ML estimates for possibly hypothetical materials (not first-principles results):

compound; symmetry; functional; interband ε2 at 1.5 eV
Ba2PtAl4Ge3; P-4m2; ML-r²SCAN; 21.6